Estimates, from a fitted model

# ML-estimated fundamental band gap [eV]; ML-estimated formation enthalpy [eV atom⁻¹]; ML-estimated static dielectric constant ε_s; ML-estimated indentation hardness [GPa]; ML-estimated bulk modulus [GPa]
Ce2Ti2Se7: 0.33 -1.64 26.2 2.70 62
Dy2.7Y0.3Al0.5SiS7: 2.6 -1.87 15.2 4.51 74
Rh0.1Mn0.9O2: 1.0 -1.76 23.4 12.1 188
Zn(BH4)2: 6.8 -0.03 4.31 1.58 12.9
ZnPO3: 5.9 -2.21 9.7 7.7 90
Li3O4: 1.5 -1.37 8.3 2.81 54
Na1.001In3.586Ga0.8Se8.613: 2.0 -0.71 12.1 1.99 30.1
Ba2TbGaTe5 (space group Cmc2_1): 1.1 -1.47 15.5 1.89 32.8
Zn0.7S0.85Ga0.15P0.3: 2.4 -0.81 9.8 4.26 59
Al0.76In0.24N: 4.0 -1.23 9.7 13.7 182
Nb2Au3CuI12: 1.3 -0.41 9.4 1.18 17.6
Rb2Ta2As2S11: 2.0 -0.79 13.6 1.33 18.9
NaSi2N2.98O0.02: 5.5 -1.24 9.0 15.7 186
TlNb3(TeO6)2: 3.2 -2.11 50 4.91 66
K2SnAgS4: 2.3 -0.86 8.8 1.14 21.3
Li0.97Na0.03InSe2: 2.7 -0.98 8.5 1.48 34.9